Estimates from a network trained on simulations (not first-principles results).

monoclinic ordered Cu3PSe2.5S1.5 (space group Pm, no. 6) | ML-r2SCAN+rVV10 shifted to the HSE06 gap | Δn at 589 nm: 0.34
monoclinic Ba2SbBiO6 (space group P21/c, no. 14) | ML-r2SCAN+U shifted to the HSE06 gap | Δn at 589 nm: 0.0171
orthorhombic ordered RbNa0.5Li0.5Se (space group Ibam, no. 72) | ML-r2SCAN+rVV10 shifted to the HSE06 gap | Δn at 589 nm: 0.0238
CaPbCS4 (space group P21/m) | ML-r2SCAN+rVV10 shifted to the HSE06 gap | Δn at 589 nm: 0.35
triclinic CsLiPaS3 (space group P-1, no. 2) | ML-r2SCAN shifted to the HSE06 gap | Δn at 589 nm: 0.202
hexagonal MnMoS4 (space group P-6m2, no. 187) | ML-r2SCAN+rVV10 shifted to the HSE06 gap | Δn at 589 nm: 1.40
monoclinic GaGeH3CO3 (space group Pm, no. 6) | ML-r2SCAN shifted to the HSE06 gap | Δn at 589 nm: 0.044
Na2Be3PuO6 (space group C2/m) | ML-r2SCAN shifted to the HSE06 gap | Δn at 589 nm: 0.120
tetragonal Sr8P5F (space group I-4, no. 82) | ML-r2SCAN+rVV10 shifted to the HSE06 gap | Δn at 589 nm: 0.122
tetragonal Ba2IBrF2 (space group P4mm, no. 99) | ML-r2SCAN+rVV10 shifted to the HSE06 gap | Δn at 589 nm: 0.0245
tetragonal Li2Sc3AgTe6 (space group P-421m, no. 113) | ML-r2SCAN shifted to the HSE06 gap + SOC | Δn at 589 nm: 0.27
monoclinic Co2(AsO4)I (space group P21/m, no. 11) | ML-r2SCAN+U shifted to the HSE06 gap | Δn at 589 nm: 0.094
monoclinic TlPaBr5 (space group C2/c, no. 15) | ML-r2SCAN+rVV10 shifted to the HSE06 gap | Δn at 589 nm: 0.074
monoclinic La2ZnS4 (space group P21/c, no. 14) | ML-r2SCAN shifted to the HSE06 gap | Δn at 589 nm: 0.053
DySi3O (space group P21/m) | ML-r2SCAN shifted to the HSE06 gap | Δn at 589 nm: 0.59
OsOF3 (space group P212121) | ML-r2SCAN+U shifted to the HSE06 gap | Δn at 589 nm: 1.48
triclinic K13Al3Zn4Sb8As2 (space group P-1, no. 2) | ML-r2SCAN+rVV10 shifted to the HSE06 gap | Δn at 589 nm: 0.95
NiSiF6 (space group R-3) | ML-r2SCAN+U shifted to the HSE06 gap | Δn at 589 nm: 0.0025
trigonal ordered Ba1.5Ca0.5TcN3 (space group P-3m1, no. 164) | ML-r2SCAN shifted to the HSE06 gap | Δn at 589 nm: 0.210
trigonal Ba2InO(AsO4)2 (space group P3, no. 143) | ML-r2SCAN+U shifted to the HSE06 gap | Δn at 589 nm: 0.081
triclinic C27H28AsI2PPd (space group P1, no. 1) | ML-r2SCAN+rVV10 shifted to the HSE06 gap | Δn at 589 nm: 0.232
triclinic Ti3PoO8 (space group P1, no. 1) | ML-r2SCAN+U shifted to the HSE06 gap | Δn at 589 nm: 0.099
rhombohedral BaSrPBr (space group R3m, no. 160) | ML-r2SCAN+rVV10 shifted to the HSE06 gap | Δn at 589 nm: 0.091
rhombohedral CuNi2IrO6 (space group R3, no. 146) | ML-r2SCAN+U shifted to the HSE06 gap | Δn at 589 nm: 0.42